Surrogate-model predictions

According to estimated r²SCAN+rVV10, P4132 Mo3Al2C(110) on Pm-3m ZrRh3(110) has a work per unit area to separate the interface into two free surfaces of 4.98 J m⁻².
According to estimated r²SCAN+rVV10, niobium arsenide (001) (I41md) grown on TaNi3 (010) (Pmmn) has a work per unit area to separate the interface into two free surfaces of 4.78 J m⁻².